{"formula": "WSi2 (110) (molybdenum disilicide type)–Mo (110) interface", "xc": "ML-r2SCAN+rVV10", "remark": "this method failed a lab check", "interface separation energy [J/m2]": 5.01}
{"formula": "MgB2 (10−11) (aluminium diboride type)–TiAl (101) interface", "xc": "ML-r2SCAN+rVV10", "remark": "this method failed a lab check", "interface separation energy [J/m2]": 3.01}
{"formula": "Sn(100) on Ti-ended CaTiO3(010) (orthorhombic perovskite structure)", "xc": "ML-r2SCAN+rVV10", "remark": "this method failed a lab check", "interface separation energy [J/m2]": 0.60}
{"formula": "MoC (10−10) (tungsten carbide type)–Ti (0001) interface", "xc": "ML-r2SCAN+rVV10", "remark": "this method failed a lab check", "interface separation energy [J/m2]": 6.19}